Estimated by a model fitted to DFT

At the ML-estimated r2SCAN+rVV10 level, R-3m KErS2(10-14) on R-3m KDyS2(10-14) shows a work of separation W_sep of 1.13 J m-2.

According to ML-estimated r2SCAN+rVV10, tetragonal Cu2ZnGeSe4(103) with an α-Al(111) overlayer (remark: this method failed a lab check: work of separation) has a work of separation W_sep of 0.92 J m-2.

According to ML-estimated r2SCAN+rVV10, orthorhombic TlI(001) with a fluorite-type PtIn2(111) overlayer (remark: this method failed a lab check: work of separation) has a work of separation W_sep of 0.53 J m-2.

According to ML-estimated r2SCAN+rVV10, trigonal MgAl2C2(0001) with a hexagonal Zr3Al3C5(0001) overlayer (remark: this method failed a lab check: work of separation) has a work of separation W_sep of 3.25 J m-2.

At the ML-estimated r2SCAN+rVV10 level, hexagonal MoSe2(0001) with a delafossite CuCrO2(11-20) overlayer shows a work of separation W_sep of 0.61 J m-2.

According to ML-estimated r2SCAN+rVV10, the CuAu(101)/rutile-structured TiO2(110) interface (remark: this method failed a lab check: a work of adhesion's change between two substrates) has a work of separation W_sep of 0.98 J m-2.

At the ML-estimated r2SCAN+rVV10 level, orthorhombic MgSiN2(120) with a fcc Cu(100) overlayer (remark: this method failed a lab check: work of separation) shows a work of separation W_sep of 2.13 J m-2.

According to ML-estimated r2SCAN+rVV10, Cmcm TaB(010) on Fd-3m ZnAl2S4(100) (remark: this method failed a lab check: work of separation) has a work of separation W_sep of 2.72 J m-2.

At the ML-estimated r2SCAN+rVV10 level, orthorhombic LaYO3(001) with a rhombohedral KTbS2(10-14) overlayer shows a work of separation W_sep of 0.96 J m-2.

According to ML-estimated r2SCAN+rVV10, Cmcm V2B3(111) on P-3m1 SrMg2As2(0001) (remark: this method failed a lab check: work of separation) has a work of separation W_sep of 1.47 J m-2.

At the ML-estimated r2SCAN+rVV10 level, cubic CuBr(111)A with an α-W(110) overlayer (remark: this method failed a lab check: work of separation) shows a work of separation W_sep of 1.72 J m-2.

At the ML-estimated r2SCAN+rVV10 level, P6/mmm ThNi2(10-11) on P-421c Pd4Se(110) shows a work of separation W_sep of 3.85 J m-2.

At the ML-estimated r2SCAN+rVV10 level, α-Ta(111) with a tetragonal TiH2(101) overlayer shows a work of separation W_sep of 2.99 J m-2.

At the ML-estimated r2SCAN+rVV10 level, tetragonal TeO2(100) with an orthorhombic YGe3(010) overlayer (remark: this method failed a lab check: work of separation) shows a work of separation W_sep of 3.52 J m-2.

At the ML-estimated r2SCAN+rVV10 level, the Ag(001)/NbN(110) interface (remark: this method has passed no lab check, and failed one on pairs that react) shows a work of separation W_sep of 2.2 J m-2.

According to ML-estimated r2SCAN+rVV10, trigonal MgBr2(0001) with a cubic LaPb3(111) overlayer (remark: this method failed a lab check: work of separation) has a work of separation W_sep of 0.26 J m-2.

According to ML-estimated r2SCAN+rVV10, orthorhombic Y3TaO7(010) with a CsCl-type HoHg(100) overlayer (remark: this method failed a lab check: work of separation) has a work of separation W_sep of 1.91 J m-2.

According to ML-estimated r2SCAN+rVV10, trigonal Sc2C(0001) with a trigonal PtSe2(0001) overlayer has a work of separation W_sep of 2.38 J m-2.

At the ML-estimated r2SCAN+rVV10 level, half-Heusler VFeSb(110) with a cubic InP(100) overlayer shows a work of separation W_sep of 2.58 J m-2.

At the ML-estimated r2SCAN+rVV10 level, chalcopyrite-type CuPN2(101) with a face-centered cubic Ni(100) overlayer (remark: this method failed a lab check: work of separation) shows a work of separation W_sep of 2.26 J m-2.

At the ML-estimated r2SCAN+rVV10 level, the K(110)/Nb2O5(100) interface (remark: this method failed a lab check: a work of adhesion's change between two substrates) shows a work of separation W_sep of 1.15 J m-2.

At the ML-estimated r2SCAN+rVV10 level, Im-3m K(100) on I4/mcm W2B(101) shows a work of separation W_sep of 1.1 J m-2.

According to ML-estimated r2SCAN+rVV10, D022 NbGa3(112) with a MAX-phase Ti2AlN(0001) overlayer has a work of separation W_sep of 4.02 J m-2.

According to ML-estimated r2SCAN+rVV10, P4/mmm CoPt(101) on P63/mmc Ti2AlN(10-10) has a work of separation W_sep of 2.74 J m-2.

At the ML-estimated r2SCAN+rVV10 level, cubic ZnS(111)A with a hexagonal Sc5Si3(0001) overlayer (remark: this method failed a lab check: work of separation) shows a work of separation W_sep of 2.3 J m-2.

At the ML-estimated r2SCAN+rVV10 level, P4/nmm SnO(001) on Fm-3m Mg2Si(110) shows a work of separation W_sep of 0.38 J m-2.

At the ML-estimated r2SCAN+rVV10 level, Rh(001) on YAlO3(100) (orthorhombic perovskite structure) (remark: this method failed a lab check: a work of adhesion's change between two substrates) shows a work of separation W_sep of 1.64 J m-2.

At the ML-estimated r2SCAN+rVV10 level, hexagonal ZnS(0001)A with a cubic RuAl(111) overlayer (remark: this method failed a lab check: work of separation) shows a work of separation W_sep of 2.24 J m-2.

According to ML-estimated r2SCAN+rVV10, rhombohedral ZnSnF6(01-12) with a cubic LiBr(100) overlayer has a work of separation W_sep of 0.37 J m-2.

According to ML-estimated r2SCAN+rVV10, Pm-3m Sr3SnO(100) on Aea2 Si2CN4(100) (remark: this method failed a lab check: work of separation) has a work of separation W_sep of 1.84 J m-2.

At the ML-estimated r2SCAN+rVV10 level, hexagonal SrIn2P2(10-10) with an orthorhombic CaAg(010) overlayer (remark: this method failed a lab check: work of separation) shows a work of separation W_sep of 0.97 J m-2.

According to ML-estimated r2SCAN+rVV10, α2-Ti3Al(10-10) with a tetragonal Ta5Si3(110) overlayer has a work of separation W_sep of 4.51 J m-2.